Estimates, from a fitted model

ML-estimated thermal conductivity k [W/(cm K)]
Mg40.5Si13.5Ag17: 0.226
BiSnBS3.25Se0.75 (P2_1): 0.0087
O7Sc0.5Si2Yb1.5: 0.0387
BiAgRb2Br6: 0.00366
In0.31Ho1.69Si2O7 (C2/m): 0.0365
CrS2: 0.132
Fe5La3O12: 0.0432
Ba0.1O3SnSr0.9: 0.0352